Estimates, from a fitted model

Columns: ML-estimated atomic volume Ω [Å³ per atom]; ML-estimated temperature of fusion [kelvins]; ML-estimated highest phonon frequency ω_max [cm⁻¹]; ML-estimated bulk modulus [gigapascals]
CaTmNiH4 11.3 1100 1312 65
CuGa 14.1 760 250 110
MgClO4 12.8 730 1126 39
K8As5PbW 33 1000 279 20
HoPt 21 2200 151 120
NaH3MoO5 11.9 660 2421 27
PrZnGeO5 13.3 1600 830 120
SrCaGa4O8 13.6 1800 806 90